Machine-learning estimates for possibly hypothetical materials (not first-principles results)

* triclinic C₁₃H₁₁Cl₂NO₃Cr₂ [P1̄]: ML-HSE06 estimated band gap with spin-orbit coupling 3.55 eV
* hexagonal BaPdSc₂O₆ [P6₃/m]: ML-GW (G0W0 from r2SCAN) estimated band gap with spin-orbit coupling 3.96 eV
* AlSi3BiPt3O15 [Pnna]: ML-HSE06 estimated band gap with spin-orbit coupling 2.87 eV
* monoclinic C₁₀H₁₆ClNO₄ [P2₁/c]: ML-HSE06 estimated band gap with spin-orbit coupling 4.39 eV
* GaBi [P4/nmm]: ML-r2SCAN+rVV10 estimated band gap with spin-orbit coupling 0.00 eV
* Hf2Nb3Cr [P63/mmc]: ML-r2SCAN estimated band gap with spin-orbit coupling 0.00 eV
* tetragonal ThTaCrGe₂ [I4̄m2]: ML-r2SCAN estimated band gap with spin-orbit coupling 0.00 eV
* Ca23Mg14In10Ag2 [Cmmm]: ML-r2SCAN estimated band gap with spin-orbit coupling 0.01 eV